Machine-learning estimates, not calculations

{"formula": "Al(111) on MgGa2O4(001) (spinel structure)", "xc": "ML-predicted r2SCAN+rVV10", "remark": "this method failed a lab check: a work of adhesion's change between two substrates", "work of separation W_sep [J m-2]": 0.73}
{"formula": "hexagonal ZnS(0001)B on wurtz-stannite Cu2HgSiS4(010)", "xc": "ML-predicted r2SCAN+rVV10", "work of separation W_sep [J m-2]": 0.36}
{"formula": "rhombohedral MgTiO3(0001) on rhombohedral AlF3(10-11)", "xc": "ML-predicted r2SCAN+rVV10", "work of separation W_sep [J m-2]": 0.74}
{"formula": "cuprite Cu2O(110) on half-Heusler NbFeSb(110)", "xc": "ML-predicted r2SCAN+rVV10", "work of separation W_sep [J m-2]": 2.29}